{"compound": "Hf2Zr3Sc5Ga5C5", "space_group": "P-3m1", "method": "ML-r2SCAN meta-GGA", "elastic stiffness constant C11 [GPa]": 258}
{"compound": "tetragonal scandium manganese palladium carbide Sc2MnPdC", "space_group": "P4/mmm", "method": "ML-r2SCAN meta-GGA", "longitudinal sound velocity v_L [km/s]": 6.3}